Surrogate-model predictions

We ran ML-predicted r2SCAN+rVV10 on a cubic YbHg(111)/fluorite CaF2(111) stack (remark: this method failed a lab check: work of separation) and found that its work of separation is 0.7 J/m².